Estimated by a model fitted to DFT

Formula & Symmetry & Case & Functional & Result \\
\hline
α-Al2O3 & R-3c & Mg on Al's site next to Mg on Al's site & estimated HSE & complex binding energy for Fermi level at the valence band maximum (> 0 is attractive) 0.22 eV \\
wurtzite GaN & P63mc & C on Ga's site next to interstitial Li & ML-HSE & complex binding energy for C_{Ga}¹⁺ + Li_{i}¹⁺ + e⁻ -> (C_{Ga}-Li_{i})¹⁺ (> 0 is attractive) 0.66 eV \\
hafnon (hafnium silicate) & - & Ti–S complex (TiHf–SO) & surrogate HSE & complex binding energy for neutral pair from neutral constituents (> 0 is attractive) 0.69 eV \\
c-silicon & - & Ni–Pd complex (Ni_{i}–Pd_{Si}) & ML-HSE & complex binding energy for Fermi level at the valence band maximum (> 0 is attractive) 0.36 eV \\
rutile SnO2 & P42/mnm & La on Sn's site next to Li on Sn's site & ML-estimated HSE & complex binding energy for La_{Sn}⁰ + Li_{Sn}¹⁺ -> (La_{Sn}-Li_{Sn})¹⁺ (> 0 is attractive) 2.21 eV \\
4H-silicon carbide & No. 186 & F–Sb complex (F_{i}–Sb_{Si}) & ML-estimated HSE & complex binding energy for Sb_{Si}¹⁺ + F_{i}¹⁺ -> (Sb_{Si}-F_{i})²⁺ (> 0 is attractive) -0.45 eV \\
zincblende aluminum arsenide & - & S–Hf complex (SAs–HfAl) & ML-estimated HSE & complex binding energy for Hf_{Al}¹⁺ + S_{As}¹⁺ -> (Hf_{Al}-S_{As})²⁺ (> 0 is attractive) -0.33 eV \\
diamond-cubic germanium & No. 227 & Ni–Bi complex (NiGe–BiGe) & estimated HSE & complex binding energy for Bi_{Ge}¹⁺ + Ni_{Ge}⁰ -> (Bi_{Ge}-Ni_{Ge})¹⁺ (> 0 is attractive) 0.3 eV \\
hexagonal lanthanum oxide & - & C–C complex (CO–CLa) & estimated HSE & complex binding energy for C_{La}¹⁺ + C_{O}⁶⁺ -> (C_{La}-C_{O})⁷⁺ (> 0 is attractive) 1.64 eV \\
β-Ga2O3 & C2/m & C on O's site next to Sb on Ga's site & ML-estimated HSE & complex binding energy for C_{O}⁰ + Sb_{Ga}²⁺ -> (C_{O}-Sb_{Ga})²⁺ (> 0 is attractive) 0.65 eV \\
monoclinic hafnium oxide & - & Sr–Al complex (SrHf–AlHf) & estimated HSE & complex binding energy for Al_{Hf}¹⁻ + Sr_{Hf}²⁻ -> (Al_{Hf}-Sr_{Hf})³⁻ (> 0 is attractive) 0.22 eV \\
α-quartz germanium dioxide & - & Cr–Be complex (Cr_{i}–Be_{i}) & ML-predicted HSE & complex binding energy for neutral pair from neutral constituents (> 0 is attractive) 1.19 eV \\
β-Si3N4 & P63/m & Nb on Si's site next to Si on N's site & ML-predicted HSE & complex binding energy for Nb_{Si}¹⁺ + Si_{N}²⁺ -> (Nb_{Si}-Si_{N})³⁺ (> 0 is attractive) 0.74 eV \\
α-tin monoxide & No. 129 & Mg–Ga complex (MgSn–GaSn) & ML-predicted HSE & complex binding energy for Ga_{Sn}¹⁺ + Mg_{Sn}⁰ -> (Ga_{Sn}-Mg_{Sn})¹⁺ (> 0 is attractive) 0.08 eV \\
anatase titanium dioxide & - & Ni–Ni complex (Ni_{i}–Ni_{i}) & ML-estimated HSE & complex binding energy for neutral pair from neutral constituents (> 0 is attractive) 0.27 eV \\
monoclinic ordered Hf0.5Zr0.5O2 & No. 7 & S–C complex (SO–CHf), alloy in an ordered configuration & ML-predicted HSE & complex binding energy for Fermi level in the middle of the gap (> 0 is attractive) 2.48 eV \\
alpha-quartz SiO2 & P3221 & interstitial K next to interstitial Na & estimated HSE & complex binding energy for Fermi level at the valence band maximum (> 0 is attractive) -0.96 eV \\
monoclinic zirconia & - & oxygen divacancy (VO–VO) & ML-predicted HSE & complex binding energy for neutral pair from neutral constituents (> 0 is attractive) 0.12 eV \\
ZB gallium arsenide & - & Cr–S complex (Cr_{i}–S_{As}) & ML-estimated HSE & complex binding energy for neutral pair from neutral constituents (> 0 is attractive) 0.35 eV \\
wurtzite BeO & P63mc & Ge on Be's site next to a vacancy of Be & ML-estimated HSE & complex binding energy for Ge_{Be}²⁺ + V_{Be}¹⁻ -> (Ge_{Be}-V_{Be})¹⁺ (> 0 is attractive) 1.76 eV \\
cubic zinc telluride & - & O–F complex (O_{i}–F_{i}) & ML-HSE & complex binding energy for Fermi level at the conduction band minimum (> 0 is attractive) 0.29 eV \\
w-aluminum nitride & - & Sc–Ni complex (ScAl–NiAl) & ML-estimated HSE & complex binding energy for Fermi level in the middle of the gap (> 0 is attractive) 0.03 eV \\
diamond (carbon) & - & Na–Be complex (NaC–BeC) & ML-predicted HSE & complex binding energy for Fermi level at the valence band maximum (> 0 is attractive) 6.18 eV \\
bixbyite In2O3 & Ia-3 & As on O's site next to interstitial H & ML-HSE & complex binding energy for As_{O}⁵⁺ + H_{i}¹⁺ -> (As_{O}-H_{i})⁶⁺ (> 0 is attractive) -1.45 eV \\